ML estimates.

With ML-HSE06 hybrid DFT, we obtain for the (100) surface of Ba2MgSb2 in Pnma (from the bulk band edges) a valence band maximum below the vacuum level of 3.25 eV.

Calculations on the (21-1) surface plane of ordered Hf0.75Zr0.25Mg4N4 in C2/c, monoclinic (from the bulk band edges) with ML-r2SCAN meta-GGA yield a valence band maximum below the vacuum level of 3.83 eV.